Estimates for ideal, clean interfaces

estimated r2SCAN+rVV10 predicts that the bcc Mo(100)/cubic InP(110) interface (remark: this method failed a lab check: work of separation) has a work of separation W_sep of 3.31 J/m². estimated r2SCAN+rVV10 predicts that the tetragonal TiAl(110)/cubic Ir(110) interface has a work of separation W_sep of 5.81 J/m².